# A fitted model's guesses for possibly hypothetical materials (not first-principles results)

ML-r2SCAN+rVV10 with HSE06 band edges predicts that Fm-3m TiN(100) on F-43m BAs(110) (remark: this method failed a lab check) has an n-SBH of 1.3 eV.
ML-r2SCAN gives a (201)-oriented In4SiTe8 surface (C2/m, monoclinic) an ionization energy of 5.3 eV.
ML-HSE06 gives PGeTe3 (P-31m, trigonal) a predicted bandgap energy of 0.6 eV.
ML-r2SCAN+U and HSE06 gives SrZnCoF6 (C2, monoclinic) a static relative permittivity of 7.
ML-r2SCAN+rVV10 predicts that the Cu2SnTe3(010) [Imm2]/PbZrO3(001) [Pbam] interface, lattice match 2 (remark: this method failed a lab check) has an interface separation energy of 0.5 J/m².
ML-r2SCAN gives Li2LuIO6 (R-3, rhombohedral) a predicted bandgap energy of 3.4 eV.
ML-HSE06 gives the (001) surface of PdH2S4O14 (P21/c) (from the bulk band edges) an ionization energy of 8.7 eV.
ML-r2SCAN predicts that NaCu15Mo8O32 (C2) (at 300 K) has a monoisotopic lattice thermal conductivity of 0.9 W m-1 K-1.
ML-r2SCAN+rVV10 with HSE06 band edges predicts that a BaSrTi2O6(100) [I4mm] [perovskite (110)]/Si2N2O(110) [Cmc2_1] heterostructure has a valence band offset ΔE_v (positive if lower in Si2N2O) of -0.7 eV.
ML-r2SCAN predicts that Ca4PNSe (Cmcm, orthorhombic) has a formation energy from the elements of -1.5 eV per atom.
ML-r2SCAN gives the MgPd/InAlAs2(110) interface a specific interface energy γ_i of 0.5 J/m².
ML-r2SCAN predicts that a (112)-oriented MnAl2V12Co3Tc2 surface (I-4, tetragonal) has a γ_surf of 2.8 J/m².
ML-r2SCAN+U gives BaMn4CoF12 (P4/mmm, tetragonal) an effective mass of holes of 12 mₑ.
ML-GW (G₀W₀@r2SCAN) gives Cs18K4Pt2Br27 (P-1, triclinic) a predicted bandgap energy of 2.5 eV.
ML-HSE06 + SOC gives the AlSb0.3125As0.6875/In0.8125Al0.0625Ga0.125As interface, (001) orientation, at the in-plane lattice constant of GaAs (remark: this method failed a lab check) a valence band offset ΔE_v (positive if lower in In0.8125Al0.0625Ga0.125As) of -0.2 eV.
ML-r2SCAN+rVV10 with HSE06 band edges gives R-3m Sb(01-15) on P42/mnm TiO2(110) (remark: this method failed a lab check) an n-SBH of 0.5 eV.
ML-r2SCAN predicts that the (10-11) surface of LaCu3S3 (P-31m) has a γ_surf of 0.4 J/m².
ML-r2SCAN with HSE06's shift predicts that melt-quenched amorphous As27P28Te45 (remark: a learned potential made the glass; this method failed a lab check) has a predicted Tauc-plot optical bandgap of 0.6 eV.
ML-r2SCAN predicts that Rb6Ge5Se8O5 (I-42d, tetragonal) has an effective mass of electrons of 0.4 mₑ.
ML-r2SCAN+rVV10 with HSE06 band edges gives a ScPdSb(110) [F-43m]/InAs(110) [F-43m] heterostructure a valence band offset ΔE_v (positive if lower in InAs) of 1.1 eV.
ML-BEEF-vdW, on RPBE's structures gives a (110)-oriented Fe5Au8 surface (I-43m, cubic) a N adsorption energy (BEEF-vdW) of 0.6 eV.
ML-r2SCAN+rVV10 predicts that Li2TcBr6 (P-31m) has an effective mass of electrons of 6 mₑ.
ML-r2SCAN gives amorphous Si39La38Hf16Mg7 oxide (remark: a learned potential made the glass) a zero-frequency dielectric constant of 14.
ML-HSE06 gives F on O's site in HoB3AsH3O9 (Cm) (remark: further charges may be stable; 4f levels left out) a (0/−) acceptor level above the valence band of 4.0 eV.
ML-HSE06 gives Ag2GaCl6 (C2/c, monoclinic) a predicted bandgap energy of 0.0 eV.
ML-r2SCAN+rVV10 predicts that Rb3SnGeHAu (P2_1, monoclinic) (temperature: 300) has a r2SCAN-BTE orientationally averaged lattice thermal conductivity at 300 K in the isotopically pure limit of 0.5 W m-1 K-1.
ML-r2SCAN+rVV10 with HSE06 band edges gives a La3TaO7(001) [Cmcm]/TeO2(101) [P4_12_12] heterostructure a valence band offset ΔE_v (positive if lower in TeO2) of 0.1 eV.
ML-r2SCAN gives Ca4ScO(AlO3)3 (Cm, monoclinic) an ε_∞ of 3.3.
an ML model of the study of adsorption in HSE06+D4 (starting from r2SCAN+rVV10's structures) predicts that a (103)-oriented HgGaSbO surface (Pmmn, orthorhombic) has a HSE06-D4 E_ad of O of 1.1 eV.
ML-r2SCAN+rVV10 with HSE06 band edges gives the AgMg(110)–antifluorite-structured Li2O(111) interface an n-SBH of 4.7 eV.
ML-r2SCAN, quasi-harmonic to first order gives CaAuZn2Al (Imm2) a mean linear thermal expansion coefficient at 300 K from r2SCAN of 17 10⁻⁶/K.
ML-PBEsol predicts that a (0001)-oriented AlC surface (P-3, trigonal) has an E_vac − E_F of 4.0 eV.